Surrogate-model predictions

We ran ML-estimated HSE06 on the F-Ta pair (F_i–Ta_In) in c-In2O3 and found that its binding energy E_b for Ta_In^•• + F_i′ → (Ta_In–F_i)^• (energy cost of separating the pair) is 0.99 eV.
We ran surrogate HSE06 on the C-Ag pair (CP–AgIn) in ZB InP and found that its binding energy E_b for Ag_In′ + C_P′ → (Ag_In–C_P)′′ (energy cost of separating the pair) is -0.22 eV.
When the Li-P pair (Li_i–P_C) in 4H-SiC is calculated with surrogate HSE06, the binding energy E_b for Fermi energy at mid-gap (energy cost of separating the pair) is -0.28 eV.
When the Te-C pair (TeO–CGa) in beta-Ga2O3 in C2/m is calculated with estimated HSE06, the binding energy E_b for C_Ga^• + Te_O^•••• → (C_Ga–Te_O)^••••• (energy cost of separating the pair) is 0.9 eV.
We ran ML-estimated HSE06 on the Si-Sc pair (SiO–ScSi) in alpha-quartz SiO2 in P3221 and found that its binding energy E_b for neutral defects (energy cost of separating the pair) is 3.68 eV.
We ran ML-HSE06 on Mg on Sn's site next to interstitial F in rutile SnO2 in P42/mnm and found that its binding energy E_b for Mg_Sn′ + F_i′ → (Mg_Sn–F_i)′′ (energy cost of separating the pair) is 0.54 eV.
When the P-B pair (PO–BSc) in cubic Sc2O3 in Ia-3 is calculated with surrogate HSE06, the binding energy E_b for B_Sc^× + P_O^••• → (B_Sc–P_O)^••• (energy cost of separating the pair) is 3.29 eV.
We ran ML-predicted HSE06 on the Si-Nb pair (SiHf–NbHf) in HfO2 in Pca21 and found that its binding energy E_b for Nb_Hf^• + Si_Hf^• → (Nb_Hf–Si_Hf)^•• (energy cost of separating the pair) is 0.24 eV.